Estimated by a model fitted to DFT

{"formula": "BAs", "sg": "F-43m", "case": "+1 state of Mo interstitial, zinc-blende", "xc": "ML-estimated r2SCAN", "migration enthalpy [eV]": 1.75}
{"formula": "wurtzite ZnO", "case": "Cl-on-O substitution adjacent to Te on the O sublattice", "xc": "ML-predicted HSE06", "remark": "shallow levels aren't counted", "+2/+1 ionization level above the VBM [eV]": 0.18}
{"formula": "β-Si3N4", "case": "As_N-Ge_Si complex", "xc": "ML-HSE06", "reaction energy gain for As_N(0) + Ge_Si(0) → As_N–Ge_Si(0) [eV]": 0.27}
{"formula": "α-Al2O3", "case": "Nb_Al-Sc_Al complex", "xc": "ML-HSE06", "remark": "shallow levels aren't counted", "ε(+2/+1) referenced to the valence band edge [eV]": 3.72}